Neural-network predictions for known or invented materials (not calculations)

## KLiZn3O4(010) slab [Cm, No. 8]
ML-r2SCAN meta-GGA results
IP: 4.87 eV

## CsPSe2 [P21/c], (010) surface
ML-r2SCAN+rVV10 results
IP: 4.31 eV

## ordered Hg0.5Cd0.5Te(100) slab [Imm2, No. 44]
ML-r2SCAN+rVV10 results
IP: 5.35 eV

## Ge2MoO7 [P1], (31-1) surface
ML-r2SCAN+rVV10 results
IP: 8.06 eV

## SrLiCoC3 [R-3m], (0001) surface
ML-r2SCAN+rVV10 results
IP: 2.18 eV

## Ba2Mg2Sb2S(01-15) slab [R-3m, No. 166]
ML-r2SCAN+rVV10 results
IP: 3.80 eV

## Zn18Ga3Fe4Bi2O32(100) slab [P2_13, No. 198]
ML-r2SCAN+U+rVV10 results
IP: 5.18 eV

## Ca3Sb2 [Pbcm], (100) surface
ML-r2SCAN meta-GGA results
IP: 3.30 eV